Every entry in this file is a machine-learned estimate of what the listed functional would return, not a calculated or measured result. Some random noise has been added.

Based on ML-HSE06, the pair binding energy (neutral charge states, negative if unbound) for Y2O3 (Ia-3) in which a single O vacancy has captured the O_i defect is estimated at 7.80 eV.
The ML-r2SCAN prediction for the relaxed interfacial work of separation of Cu(001) on pseudobrookite-type Ta3N5(110) with C at a coverage of 0.59 ML where the two meet (remark: not checked against measurements) is about 0.33 J/m2.
In ML-r2SCAN, the segregation energy (minimum dopant energy over interface sites minus its energy within the semiconductor) associated with Mg on the Si sublattice at the interface between YGa6 (relaxed from COD 1523759) and SiGe(001) (remark: an idealized interface) is about -1.4 eV.
The binding energy (cost of moving the two defects far apart, all species neutral) for the Al_i defect and substitutional Sb on the As site in adjacent positions in the GaAs lattice, according to ML-HSE06, is 0.5 eV.
Entry for the TiN(001)/N-ended TaN(10-12) (tungsten carbide structure) interface after the addition of Mn impurities at 2.3e14 cm⁻² (remark: this method has passed no lab check, and failed one on pairs that react): ML-r2SCAN+rVV10 relaxed work of separation (impurity left on the energetically preferred surface) = about 1.3 J/m2.
For the binding energy of interstitial Cu immediately neighbouring the Hf_i defect in La2O3 (P-3m1) (remark: all defects neutral), ML-HSE06 yields 0.1 eV.
Question: For Ni occupying one Ge site immediately neighbouring interstitial Hf in SiGe, ordered as zinc blende (the real alloy is random), what is the binding energy (energy released when two neutral defects form a neutral pair) in ML-HSE06? Answer: 2.22 eV.
For reference, the ML-r2SCAN+rVV10 relaxed work of separation (cost per unit area of detaching the film, with the impurity on the more favourable face) for Mo(110) deposited over O at an areal density of 11.1 nm^-2 on tetragonal zirconia-type ZrO2(001) (remark: this method failed a lab check: a work of adhesion's change between two substrates) is 0.69 J/m².
In the case of an extra O atom between lattice sites in the interfacial region of Sc (hcp)/SiGe(001) (remark: an idealized interface), the segregation energy (best interface site versus semiconductor bulk, negative values favour pile-up) from ML-r2SCAN is -2.71 eV.
At the ML-HSE06 level, the binding energy (separated minus paired, all defects neutral) for a complex of one Ni atom in place of a host Ge atom and the V_O defect at nearest-neighbour separation in GeO2 (P42/mnm) is 2.7 eV.
System: the C interstitial sitting between the TaRh3 (relaxed from COD 1537859) film and the SiGe(001) surface (remark: an idealized interface); functional: ML-r2SCAN; segregation energy (minimum dopant energy over interface sites minus its energy within the semiconductor): about -1.8 eV.
